Estimates, from a fitted model

ML-estimated hardness H [GPa]:
Zr0.95Ti1.05O4: 9.2
Ge0.25Sn0.75O2: 12.9
vanadium germanide (V3.1Ge0.9): 8.0
Zr3SiC: 10.3
Sc2Ni [I4/mcm]: 3.82
CsSiBr5: 0.67
HfNbTaTiScC5: 27.1
titanium cadmium rhenium oxide (TiCdRe2O7): 9.8
CuHf5Bi3 intermetallic: 3.62
Tb3YMn6Ru2 intermetallic: 5.2
sodium bismuth oxide (Na3BiO3): 2.32
sodium niobium silver selenide (Na2NbAgSe4): 1.25
Tl2Sn(PS3)2 [P-3]: 0.71
potassium dysprosium indium sulfide (K2Dy5InS10): 3.21
Bi1.37P0.0275Sb0.5225Pt [Pa-3]: 5.1
Au2O2.88N0.12: 4.12